Similarly, the ML-estimated total thermal conductivity of Mg2Ge0.31Si0.69 is 3.96 W/(m K).
Similarly, the ML-estimated total thermal conductivity of CsTbHgTe3 is 0.53 W/(m K).
Similarly, the ML-estimated total thermal conductivity of SrZn2Co2Si2As6 is 4.16 W/(m K).
Similarly, the ML-estimated total thermal conductivity of EuSr3Si2 is 1.08 W/(m K).
Similarly, the ML-estimated total thermal conductivity of Mg2Ge0.33Si0.67 is 4.14 W/(m K).
Similarly, the ML-estimated total thermal conductivity of Yb3Fe5O12 is 2.94 W/(m K).